Compound  Space group  Case  Method  Remark  Result
Fr2Li2SeS  P4/nmm  -  ML-HSE06  -  ΔHf -1.3 eV per atom
a-SiO2/(Mg,Li)Ox/a-HfO2 (Mg:Li = 75:25 in the interlayer)  -  -  ML-r2SCAN  a learned potential made the glass; this method failed a lab check; the HfO2 is largely crystalline  change in threshold voltage -0.53 V
SbOSe  C2  antimony self-interstitial, in the growth that favours it most  ML-r2SCAN with HSE06 band edges  further charges may be stable  defect formation energy with EF halfway between the VBM and CBM 2.7 eV
MnAlO(PO4)  P2_1/c  chlorine replacing oxygen, in the growth that favours it most  ML-r2SCAN with HSE06 band edges  further charges may be stable  defect formation energy with EF halfway between the VBM and CBM 2.1 eV
body-centered tetragonal In  -  single chromium impurity atom  ML-r2SCAN  -  heat of solution with respect to the pure elemental solute 0.8 eV
Si5Se6S4  I-4  -  ML-r2SCAN  without LO-TO splitting  maximum zone-center phonon frequency (no LO-TO splitting) 577 1/cm
MnPd (201)  P4/mmm  -  an ML model of the study of adsorption in HSE06 (starting from r2SCAN's structures)  -  energy of hydrogen adsorption with the Heyd–Scuseria–Ernzerhof (HSE06) functional -0.4 eV
ZnxMg1−xS (x = 0.3125)/Zn0.4375Mg0.5625S0.6875Te0.3125 heterostructure on GaAs(001)  -  -  ML-HSE06 with spin–orbit coupling  this method failed a lab check  conduction band offset (Zn0.4375Mg0.5625S0.6875Te0.3125 relative to Zn0.3125Mg0.6875S) -0.1 eV
IrGe deposited on diamond(110)  -  -  ML-r2SCAN with HSE06 band edges  this method failed a lab check  barrier height ΦBn 4.5 eV
Sr2Ga2O5 (010)  Ima2  -  an ML model of the study of adsorption in HSE06 (starting from r2SCAN's structures)  -  energy of fluorine adsorption with the Heyd–Scuseria–Ernzerhof (HSE06) functional 0.2 eV
amorphous Y0.9Er0.1O1.5–single-layer WSe2 interface  -  -  ML-r2SCAN with hybrid band edges  a learned potential made the glass; this method failed a lab check; 4f levels left out  electron barrier height 2.7 eV
Tl2NaPtH6  P-3m1  -  ML-HSE06  -  estimated band gap 1.8 eV